Machine-learning estimates, not calculations

When the Be-Ti pair (Be_Hf–Ti_Hf) in monoclinic hafnium dioxide in P21/c, No. 14 is calculated with ML-estimated HSE06 (remark: shallow levels aren't counted), the transition level below conduction band (+2/+1) is 5.38 eV.

We ran ML-HSE06 on Ga on Si's site next to interstitial Cu in 4H-SiC in P63mc and found that its binding energy (positive if they attract) (between neutral defects) is 3.3 eV.